These calculated values have been blurred a little, so none is exact.

Applied to an Y_Zr-Ta_Zr pair in m-ZrO2, approximate HSE06 hybrid DFT gives the Ec − ε(0/-) as 0.0 eV.
Modelling a Na_i-N_O pair in low quartz (SiO2) with approximate HSE06 hybrid DFT, one finds that the E_bind (neutral defects, isolated defects minus complex) is about 4.82 eV.
The approximate HSE06 hybrid DFT data give the E_bind (Fermi level at the host's own trapped hole's level, isolated defects minus complex) for Sr on Hf's site next to Ta on Hf's site in HfO2 (Pca21) (remark: the host may rearrange around Sr_Hf–Ta_Hf(+2); the host may rearrange around Sr_Hf(+2)) as 0.2 eV.
Checked the approximate r2SCAN meta-GGA energy of the lowest-lying structure found with net charge 0 and pair distance 4.59 Å, referenced to the closest pair for Hf on La's site next to N on O's site in hexagonal La2O3 (P-3m1) and got about 0.48 eV.
We report the approximate r2SCAN meta-GGA activation energy for diffusion (Ea) for diffusion of Ti-site Zn via Ti vacancies in Ti (P63/mmc, hcp) as 2.59 eV.
The E_bind (neutral defects, isolated defects minus complex) obtained with approximate HSE06 hybrid DFT for a H_i-V_N pair in sinoite (Si2N2O) (remark: v_N–H_i(0) can rearrange into a lower defect; v_N–H_i can rearrange into a lower defect; v_N(0) can rearrange into a lower defect; v_N can rearrange into a lower defect) is about 3.64 eV.
Note on a S_O-Al_Ga pair in monoclinic Ga2O3: metastable ε(2+/+) − Ev with approximate HSE06 hybrid DFT is 2.1 eV.
